Output of a DFT surrogate for materials that may not exist.

With ML-r2SCAN+D3, we obtain for amorphous Ge30S23Ga47 (remark: a learned potential made the glass) an E_form of -0.3 eV per atom.